| formula | functional | remark | separation work [J/m²] |
|---|---|---|---|
| nickel(111) on top of lanthanum indate (001) | ML-r²SCAN+rVV10 | this method failed a lab check | 1.85 |